Machine-learning estimates, not calculations

| Compound | Theory | Remark | Work of separation [J/m²] |
|---|---|---|---|
| ZrB₂ (101̄1)/BaSnF₆ (011̄2) | ML-r²SCAN+rVV10 | this method failed a lab check: work of separation | 1.54 |
| LaSn₃ (110)/SrPd₂ (111) | ML-r²SCAN+rVV10 | - | 2.06 |
| ZrGe (001)/WB₂ (0001) | ML-r²SCAN+rVV10 | - | 3.99 |
| YPd₃ (100)/LaZn (110) | ML-r²SCAN+rVV10 | - | 3.24 |
| Fd-3m LiGa(111) on Fm-3m Yb(111) | ML-r²SCAN+rVV10 | - | 1.25 |
| Na₂Se (110)/LiAlSi (110) | ML-r²SCAN+rVV10 | - | 0.61 |
| Cmcm CaTi2O4(001) on P-6m2 MoP(10-10) | ML-r²SCAN+rVV10 | - | 1.93 |
| Hf (101̄1)/ZrB₂ (112̄0) | ML-r²SCAN+rVV10 | - | 5.01 |
| Ir (001) on a Ta₂C (011̄2) substrate | ML-r²SCAN+rVV10 | this method has passed no lab check, and failed one on pairs that react | 5.51 |
| R-3m Ba3As2O8(0001) on R3m MoS2(0001) | ML-r²SCAN+rVV10 | - | 0.29 |
| Fm-3m ThN(110) on Pnma Nb2C(100) | ML-r²SCAN+rVV10 | - | 4.25 |
| PtP₂ (100)/LaOBr (001) | ML-r²SCAN+rVV10 | - | 0.58 |
| Sb (0001)/Nb₅N₆ (0001) | ML-r²SCAN+rVV10 | - | 1.55 |
| BaH₂ (100)/BiCuS₂ (001) | ML-r²SCAN+rVV10 | - | 0.94 |
| Ti(0001) on PbWO4(101) (scheelite structure) | ML-r²SCAN+rVV10 | this method failed a lab check: a work of adhesion's change between two substrates | 2.35 |
| Pm-3m HfRu(110) on Fm-3m Cu(100) | ML-r²SCAN+rVV10 | - | 3.6 |